Approximate values from a learned model for possibly hypothetical materials (not first-principles results):

crystal	theory	remark	result
β-(Al$_x$Ga$_{1-x}$)$_2$O$_3$ (x = 0.125)/β-Al$_{0.75}$In$_{0.5}$Ga$_{0.75}$O$_3$ heterojunction on a ($\bar{2}$01) β-Al$_{1.5}$In$_{0.5}$O$_3$ substrate	an ML model of a dielectric-dependent hybrid+SOC	this method failed a lab check	VBO (β-Al$_{0.25}$Ga$_{1.75}$O$_3$ relative to β-Al$_{0.75}$In$_{0.5}$Ga$_{0.75}$O$_3$) -0.31 eV
PbTiO3/Ba0.5Pb0.5Hf0.5Ti0.5O3 on PbHf0.5Ti0.5O3(001)	an ML model of a dielectric-dependent hybrid+SOC	this method failed a lab check	VBO (PbTiO$_3$ relative to Ba$_{0.5}$Pb$_{0.5}$Hf$_{0.5}$Ti$_{0.5}$O$_3$) 0.47 eV
Na$_x$Ag$_{1-x}$NbO$_3$ (x = 0.5)/KTa$_x$Nb$_{1-x}$O$_3$ (x = 0.75) heterojunction on a (001) PrScO$_3$ substrate	an ML model of a dielectric-dependent hybrid+SOC	this method failed a lab check	VBO (Na$_{0.5}$Ag$_{0.5}$NbO$_3$ relative to KTa$_{0.75}$Nb$_{0.25}$O$_3$) 0.57 eV
Ba$_{0.5}$Ca$_{0.5}$Hf$_{0.25}$Ti$_{0.75}$O$_3$/LaScO$_3$ heterojunction on a (001) KNbO$_3$ substrate	an ML model of a dielectric-dependent hybrid+SOC	this method failed a lab check	VBO (Ba$_{0.5}$Ca$_{0.5}$Hf$_{0.25}$Ti$_{0.75}$O$_3$ relative to LaScO$_3$) -0.04 eV
Sr$_x$Pb$_{1-x}$SnO$_3$ (x = 0.5)/SrSnO$_3$ heterojunction on a (001) BiInO$_3$ substrate	an ML model of a dielectric-dependent hybrid+SOC	this method failed a lab check	VBO (Sr$_{0.5}$Pb$_{0.5}$SnO$_3$ relative to SrSnO$_3$) 1.01 eV
β-(In$_x$Ga$_{1-x}$)$_2$O$_3$ (x = 0.125)/β-AlIn$_x$Ga$_{1-x}$O$_3$ (x = 0.5) heterojunction on a ($\bar{2}$01) β-AlIn$_{0.25}$Ga$_{0.75}$O$_3$ substrate	an ML model of a dielectric-dependent hybrid+SOC	this method failed a lab check	VBO (β-In$_{0.25}$Ga$_{1.75}$O$_3$ relative to β-AlIn$_{0.5}$Ga$_{0.5}$O$_3$) -0.09 eV
β-Al$_{0.5}$In$_{0.25}$Ga$_{1.25}$O$_3$/β-Al$_{1.25}$In$_{0.25}$Ga$_{0.5}$O$_3$ heterojunction on a ($\bar{2}$01) β-Al$_{1.5}$Ga$_{0.5}$O$_3$ substrate	an ML model of a dielectric-dependent hybrid+SOC	this method failed a lab check	VBO (β-Al$_{0.5}$In$_{0.25}$Ga$_{1.25}$O$_3$ relative to β-Al$_{1.25}$In$_{0.25}$Ga$_{0.5}$O$_3$) 0.28 eV
PbSnO3/La0.5Bi0.5InO3 on Sr0.5Pb0.5Sn0.5Ti0.5O3(001)	an ML model of a dielectric-dependent hybrid+SOC	this method failed a lab check	VBO (PbSnO$_3$ relative to La$_{0.5}$Bi$_{0.5}$InO$_3$) -0.20 eV
β-Al0.75In0.25GaO3/β-AlGaO3 on β-Al0.5Ga1.5O3(010)	an ML model of a dielectric-dependent hybrid+SOC	this method failed a lab check	VBO (β-Al$_{0.75}$In$_{0.25}$GaO$_3$ relative to β-AlGaO$_3$) 0.04 eV
β-Al0.5In0.5GaO3/β-AlIn0.25Ga0.75O3 on β-Al0.5In0.5GaO3(001)	an ML model of a dielectric-dependent hybrid+SOC	this method failed a lab check	VBO (β-Al$_{0.5}$In$_{0.5}$GaO$_3$ relative to β-AlIn$_{0.25}$Ga$_{0.75}$O$_3$) 0.30 eV
β-Al$_{0.25}$In$_{0.5}$Ga$_{1.25}$O$_3$/β-(Al$_x$Ga$_{1-x}$)$_2$O$_3$ (x = 0.375) heterojunction on a (001) β-AlGaO$_3$ substrate	an ML model of a dielectric-dependent hybrid+SOC	this method failed a lab check	VBO (β-Al$_{0.25}$In$_{0.5}$Ga$_{1.25}$O$_3$ relative to β-Al$_{0.75}$Ga$_{1.25}$O$_3$) 0.35 eV
AgTa$_x$Sb$_{1-x}$O$_3$ (x = 0.25)/BiGaO$_3$ heterojunction on a (001) Ba$_{0.5}$Ca$_{0.5}$SnO$_3$ substrate	an ML model of a dielectric-dependent hybrid+SOC	this method failed a lab check	VBO (AgTa$_{0.25}$Sb$_{0.75}$O$_3$ relative to BiGaO$_3$) -0.42 eV
LaAl$_x$Y$_{1-x}$O$_3$ (x = 0.75)/Ba$_x$Ca$_{1-x}$TiO$_3$ (x = 0.5) heterojunction on a (001) SrZr$_{0.5}$Ti$_{0.5}$O$_3$ substrate	an ML model of a dielectric-dependent hybrid+SOC	this method failed a lab check	VBO (LaAl$_{0.75}$Y$_{0.25}$O$_3$ relative to Ba$_{0.5}$Ca$_{0.5}$TiO$_3$) -0.24 eV
KTaO$_3$/NaSbO$_3$ heterojunction on a (001) LaAl$_{0.75}$Sc$_{0.25}$O$_3$ substrate	an ML model of a dielectric-dependent hybrid+SOC	this method failed a lab check	VBO (KTaO$_3$ relative to NaSbO$_3$) 0.65 eV
YLuO$_3$/KNbO$_3$ heterojunction on a (001) BaTiO$_3$ substrate	an ML model of a dielectric-dependent hybrid+SOC	this method failed a lab check	VBO (YLuO$_3$ relative to KNbO$_3$) 0.24 eV
β-Al$_{1.25}$In$_{0.5}$Ga$_{0.25}$O$_3$/β-Al$_{1.25}$In$_{0.25}$Ga$_{0.5}$O$_3$ heterojunction on a ($\bar{2}$01) β-Al$_{1.25}$In$_{0.25}$Ga$_{0.5}$O$_3$ substrate	an ML model of a dielectric-dependent hybrid+SOC	this method failed a lab check	VBO (β-Al$_{1.25}$In$_{0.5}$Ga$_{0.25}$O$_3$ relative to β-Al$_{1.25}$In$_{0.25}$Ga$_{0.5}$O$_3$) 0.26 eV
β-(In$_x$Ga$_{1-x}$)$_2$O$_3$ (x = 0.125)/β-AlGaO$_3$ heterojunction on a (001) β-Al$_{0.25}$Ga$_{1.75}$O$_3$ substrate	an ML model of a dielectric-dependent hybrid+SOC	this method failed a lab check	VBO (β-In$_{0.25}$Ga$_{1.75}$O$_3$ relative to β-AlGaO$_3$) 0.13 eV
LaAl$_x$Sc$_{1-x}$O$_3$ (x = 0.25)/SrHf$_x$Sn$_{1-x}$O$_3$ (x = 0.25) heterojunction on a (001) LaScO$_3$ substrate	an ML model of a dielectric-dependent hybrid+SOC	this method failed a lab check	VBO (LaAl$_{0.25}$Sc$_{0.75}$O$_3$ relative to SrHf$_{0.25}$Sn$_{0.75}$O$_3$) 0.63 eV
β-(In$_x$Ga$_{1-x}$)$_2$O$_3$ (x = 0.125)/β-AlIn$_x$Ga$_{1-x}$O$_3$ (x = 0.5) heterojunction on a (010) β-Al$_{1.25}$Ga$_{0.75}$O$_3$ substrate	an ML model of a dielectric-dependent hybrid+SOC	this method failed a lab check	VBO (β-In$_{0.25}$Ga$_{1.75}$O$_3$ relative to β-AlIn$_{0.5}$Ga$_{0.5}$O$_3$) 0.00 eV
SrSn0.25Ti0.75O3/NaTa0.5Nb0.5O3 on LaScO3(001)	an ML model of a dielectric-dependent hybrid+SOC	this method failed a lab check	VBO (SrSn$_{0.25}$Ti$_{0.75}$O$_3$ relative to NaTa$_{0.5}$Nb$_{0.5}$O$_3$) 0.01 eV
NaTaO$_3$/K$_x$Na$_{1-x}$TaO$_3$ (x = 0.5) heterojunction on a (001) SrTiO$_3$ substrate	an ML model of a dielectric-dependent hybrid+SOC	this method failed a lab check	VBO (NaTaO$_3$ relative to K$_{0.5}$Na$_{0.5}$TaO$_3$) -0.11 eV
β-Al0.5In0.25Ga1.25O3/β-Al1.5Ga0.5O3 on β-Ga2O3(001)	an ML model of a dielectric-dependent hybrid+SOC	this method failed a lab check	VBO (β-Al$_{0.5}$In$_{0.25}$Ga$_{1.25}$O$_3$ relative to β-Al$_{1.5}$Ga$_{0.5}$O$_3$) 0.34 eV
K$_{0.5}$Na$_{0.5}$Ta$_{0.5}$Nb$_{0.5}$O$_3$/SrGeO$_3$ heterojunction on a (001) NaSbO$_3$ substrate	an ML model of a dielectric-dependent hybrid+SOC	this method failed a lab check	VBO (K$_{0.5}$Na$_{0.5}$Ta$_{0.5}$Nb$_{0.5}$O$_3$ relative to SrGeO$_3$) -0.24 eV
NaNbO3/Ca0.5Pb0.5SnO3 on K0.5Ag0.5NbO3(001)	an ML model of a dielectric-dependent hybrid+SOC	this method failed a lab check	VBO (NaNbO$_3$ relative to Ca$_{0.5}$Pb$_{0.5}$SnO$_3$) -0.73 eV